ML-r2SCAN predicts that Sr$_3$GeS (Pnma) has a formation energy of -1.34 eV/atom.
ML-r2SCAN+rVV10 predicts that AlGe2As (Pmn21) has a formation energy of -0.23 eV/atom.